Estimated by a model fitted to DFT

Crystal & Theory & Work of separation [J/m²] \\
\hline
I$\bar{4}$2m Cu$_{2}$ZnGeSe$_{4}$(001) grown on P6$_{3}$/mmc MgMoN$_{2}$(10$\bar{1}$2) & ML-estimated r²SCAN+rVV10 & 0.61 \\